Neural-network predictions for real and hypothetical materials (not first-principles results).

[ML-r²SCAN] rhombohedral Ca₂La₂HfCrW₄O₂₀(01-12) slab in R-3, rhombohedral, from the bulk band edges: ionization energy = 4.30 eV
[ML-r2SCAN+rVV10] rhombohedral GaSn₆Te₈(0001) slab in R-3, rhombohedral: surface energy = 0.19 J m⁻²
[ML-r²SCAN] orthorhombic CeYbSe₃ in Cmcm, orthorhombic: electron-phonon resistivity at 300 K = 118 μΩ-cm
[ML-r²SCAN] Be dissolved in Co (hcp) at 650 K: ΔG_seg at grain boundaries = -0.28 eV
[ML-HSE] hexagonal Sr₃AlN₃ in P6₃/m, hexagonal, strontium antisite on the aluminum site (Sr_Al) (remark: further charges may be stable): E(0/-1) - E_VBM = 0.97 eV
[ML-r2SCAN+rVV10 with HSE06 band edges] niobium pentoxide (100)/gold(001) interface: electron Schottky barrier = 0.42 eV
[ML-r²SCAN] hexagonal MgNb₂Ni₉ in P6₃/mmc, hexagonal: K0 = 205 GPa
[ML-r²SCAN] tetragonal V₄NiGe in I422, tetragonal: shear modulus G = 106 GPa
[ML-r2SCAN+rVV10] tetragonal Be₄Pd₂Se₅S in P-4m2, tetragonal (remark: without LO-TO splitting): top zone-centre optical mode = 601 cm⁻¹
[ML-r²SCAN] amorphous Ti66Sr21Al13 oxide (remark: a learned potential made the glass): low-frequency dielectric constant = 20.7
[ML-r²SCAN] triclinic AcInRe₃WN₉ in P-1, triclinic: hole effective mass mh* = 1.39 m0
[ML-r2SCAN+rVV10] orthorhombic Tl₃Hg₂USe₆ in Pnma, orthorhombic: heat of formation = -0.64 eV atom⁻¹
[ML-r2SCAN+rVV10] orthorhombic IrOI₂ in Immm, orthorhombic (remark: without LO-TO splitting): top zone-centre optical mode = 567 cm⁻¹
[ML-r2SCAN+rVV10] tetragonal SrGaBi₂Rh(001) slab in P4mm, tetragonal: surface energy = 0.65 J m⁻²
[ML-r²SCAN] titanium disilicide/CdZnTe₂(110): interfacial energy σ = 1.17 J m⁻²
[ML-DD-RSH-CAM] monoclinic Mg₃Se₂Te in Cc, monoclinic, tellurium monovacancy (V_Te) (remark: further charges may be stable): E(0/-1) - E_VBM = 3.62 eV